Rough figures, taken from calculations and perturbed at random.

The conduction offset (film less substrate) obtained with approximate r²SCAN+rVV10 with HSE06 band edges for P-4m2 Ga2AsP(100) [zincblende (110)]/I-42m Cu2CdGeSe4(001) is about 0.4 eV.
Based on approximate r²SCAN+rVV10 with HSE06 band edges, the conduction offset (film less substrate) for Pbcn BiVO4(010) on Pca21 HfO2(100) is estimated at -2.18 eV.
The approximate r²SCAN+rVV10 with HSE06 band edges result for the conduction offset (film less substrate) of R3m InSe(0001)/Cmcm La3TaO7(110) is -4.0 eV.
The approximate r²SCAN+rVV10 with HSE06 band edges functional places the conduction offset (film less substrate) for I-42d CuBSe2(101)/I41/amd In2S3(001) at 2.6 eV.
Modelling Pnma Cs2S(100)/I41/amd TiO2(112) with approximate r²SCAN+rVV10 with HSE06 band edges, one finds that the conduction offset (film less substrate) is about 3.00 eV.
For the conduction offset (film less substrate) for Pnma GeSe(100) on P63/mmc LiO(10-10), the approximate r²SCAN+rVV10 with HSE06 band edges value is about -3.24 eV.
The conduction offset (film less substrate) for F-43m AgI(110)/I41/amd HfSiO4(101), according to approximate r²SCAN+rVV10 with HSE06 band edges, is -3.3 eV.
Here the conduction offset (film less substrate) for P4/nmm LaCuOS(001)/I4/mmm Ba2ZnN2(001) is given by approximate r²SCAN+rVV10 with HSE06 band edges as about -0.13 eV.
If you need the conduction offset (film less substrate) for Fd-3m Si(100)/Pm-3m Mg3NF3(100), approximate r²SCAN+rVV10 with HSE06 band edges gives about -1.34 eV.
For Fm-3m ThO2(110) on Pnnm OsSb2(110), we find the approximate r²SCAN+rVV10 with HSE06 band edges conduction offset (film less substrate) to be 3.3 eV.
